Estimates, from a fitted model

Table. ML-estimated hardness H [GPa].
Pt0.91Au0.09 intermetallic | 1.2
FeCoCuPt intermetallic | 2.7
Rb3Zr4FeN2O8 | 6.8
chromium phosphide (Cr5P6) | 11
Gd4Pd0.5Mg1.5 intermetallic | 1.6
MnNiRhSe | 2.3
ytterbium scandium oxide (Yb3Sc5O12) | 12
SrLaAgS3 | 2.1
TeW2 | 4.1
Mn3Mg2 intermetallic | 3.8
Ni0.178Ru0.712Os0.08Ir0.03As2 | 9
CrFeGeIr | 6.7
AlCr5CuSe10 | 4.3
Ge0.9Si0.1CuO3 | 5.1
Sr2.15Ir5B1.2C0.8 | 7.4
calcium manganese silicide (CaMn2Si2) (I4/mmm, no. 139) | 6.8